tetragonal CaO2(001) covered by orthorhombic Y4C5(110) | ML-r²SCAN+rVV10 | interfacial dipole: -0.4 eV
HfAlOs2 in Cmcm | ML-r2SCAN | reflectivity at the bottom of the spectral dip: 40 %